README: all listed values are machine-learned estimates of what the stated method would give and should not be cited as calculations or measurements. Some random noise has been added.

Next is the Ni(111)/LaOBr(001) (matlockite structure) interface after the addition of 11.6 atoms/nm² of B (remark: this method failed a lab check: a work of adhesion's change between two substrates), where estimated r2SCAN+rVV10 puts the work of separation after relaxation at 0.6 J/m².
This section concerns a single W interstitial located at the Si(111)/V4As3 boundary (remark: an idealized interface), whose segregation energy in estimated r2SCAN is about -2.19 eV.
If you need the binding energy (energy released when two neutral defects form a neutral pair) for the 1NN complex of the As-on-O substitution with one In atom in place of a host Si atom in orthorhombic Si2N2O, estimated HSE06 gives 1.4 eV.
For the nearest-neighbour pair of substitutional Cl and Be at a site normally held by Ge in Ge (Fd-3m), the binding energy (energy released when two neutral defects form a neutral pair) at the estimated HSE06 level of theory is 1.6 eV.
The table lists the estimated HSE06 defect-pair binding energy for substitutional Re on the Zn site and Cl substituting for O side by side in wurtzite ZnO (remark: all defects neutral) as 0.48 eV.
The estimated r2SCAN result for the relaxed film-substrate work of separation of In(101) bonded to Ti5Si3(10-10) (Mn5Si3 structure) with 9.7 B atoms per square nanometre in between (remark: not checked against measurements) is 1.1 J/m2.
If you need the bulk-to-interface segregation energy for the Mn interstitial in the interfacial region of LaSn3 (relaxed from COD 5910073)/Si(110) (remark: an idealized interface), estimated r2SCAN gives about -1.99 eV.
Estimated interface segregation energy (referenced to the dopant inside the semiconductor, negative if the best interface site attracts it) for the Pd interstitial at the junction of V3Ge (relaxed from COD 1538974) and Ge(110) (remark: an idealized interface) (estimated r2SCAN): about -2.3 eV.
In the case of Be on the W sublattice adjacent to Br at a site normally held by S in monolayer WS2, the defect-pair binding energy (all species neutral, positive for attraction) from estimated HSE06 is about 3.0 eV.
Method: estimated r2SCAN+rVV10; property: separation energy per unit area (after relaxation, impurity kept on the side that minimizes the energy); structure: the interface between CuPd(110) and X1 oxyorthosilicate-type La2SiO5(-101) containing an amount of Cl equivalent to 0.75 ML (remark: this method failed a lab check: a work of adhesion's change between two substrates); value: 1.3 J/m².
The relaxed adhesion energy (work per area to split the interface, minimized over which surface keeps the impurity) that estimated r2SCAN+rVV10 assigns to Ba(110) in contact with Zr-ended ZrB2(0001) (aluminium diboride structure) across an interface containing an amount of O equivalent to 1.50 ML (remark: this method has passed no lab check, and failed one on pairs that react) is 1.49 J/m2.
Method: estimated r2SCAN+rVV10; property: relaxed separation work; structure: InTaO4(010) (wolframite structure) coated with Pt3Sn(111), with N at 10.0 atoms per nm² at the boundary (remark: this method failed a lab check: a work of adhesion's change between two substrates); value: 0.39 J/m².
According to estimated HSE06, the binding energy (cost of moving the two defects far apart, all species neutral) for substitutional Be paired with substitutional Br at nearest-neighbour distance in Si (Fd-3m) equals 2.7 eV.
Entry for the Sn(100)/TiSi2(010) (C49 structure) boundary decorated with C at a coverage of 1/4 ML (remark: this method has passed no lab check, and failed one on pairs that react): estimated r2SCAN+rVV10 relaxed adhesion energy (work per area to split the interface, minimized over which surface keeps the impurity) = 0.9 J/m².
Question: For substitutional Mg on the Ge site next to Ca at a site normally held by Ge in SiGe, ordered as zinc blende (the real alloy is random), what is the pairing energy (isolated neutral defects minus neutral pair, positive if bound) in estimated HSE06? Answer: 1.2 eV.
